## amorphous Ga12Se88
ML-DFT (r2SCAN) results
remark: a learned potential made the glass
static relative permittivity: 9.9